{"formula": "GaP (111)B/PbS (100) heterojunction", "xc": "ML-r2SCAN+rVV10 with HSE06 band edges", "VBO (GaP relative to PbS) [eV]": -0.15}
{"formula": "Ca5Au2 on Cd2SeTe(110)", "xc": "ML-r2SCAN with HSE06 band edges", "remark": "this method failed a lab check", "Φ_Bn [eV]": -0.40}
{"formula": "Ge(CO3)2", "sg": "P21/c, #14", "case": "(10-1) surface, from the bulk band edges", "xc": "ML-r2SCAN meta-GGA", "VBM depth below vacuum [eV]": 9.25}
{"formula": "Li6Zn6SbO4(AsO4)5", "sg": "P1, #1", "case": "neutral oxygen-site vacancy (VO), in the oxygen-rich limit", "xc": "ML-r2SCAN meta-GGA", "defect formation enthalpy ΔH_f [eV]": 1.99}
{"formula": "Ca2AlTaO6", "sg": "P21/c, #14", "case": "(001) surface", "xc": "ML-r2SCAN meta-GGA", "surface energy [J/m2]": 1.48}
{"formula": "Y(0001) on Ta2C(01−12) (anti-CdI2 structure)", "xc": "ML-r2SCAN+rVV10", "remark": "this method failed a lab check", "work of separation [J/m2]": 3.25}
{"formula": "Na3LiU3S8", "sg": "R-3m", "case": "at 300 K", "xc": "ML-r2SCAN+rVV10", "k_L (no isotope scattering) [W m⁻¹ K⁻¹]": 1.92}
{"formula": "NaAl7ON7H", "sg": "C2/m, #12", "xc": "ML-r2SCAN meta-GGA", "effective mass of electrons [mₑ]": 0.42}